| Compound | Functional | Remark | Threshold shift [V] |
|---|---|---|---|
| amorphous SiO2/HfO2 with a mixed-oxide dipole layer (75% Lu, 25% Tc) | ML-DFT-r2SCAN | a learned potential made the glass; this method failed a lab check; the HfO2 is largely crystalline | -0.218 |
| amorphous SiO2/HfO2 with an oxide layer of 75% Gd and 25% Sr | ML-DFT-r2SCAN | a learned potential made the glass; this method failed a lab check; the HfO2 is largely crystalline | -0.671 |
| amorphous SiO2/HfO2 with a mixed-oxide dipole layer (75% Tl, 25% La) | ML-DFT-r2SCAN | a learned potential made the glass; this method failed a lab check; the HfO2 is largely crystalline | -1.061 |
| amorphous SiO2/HfO2 with an oxide layer of 75% Ce and 25% Ta | ML-DFT-r2SCAN | a learned potential made the glass; this method failed a lab check; the HfO2 is largely crystalline | -0.473 |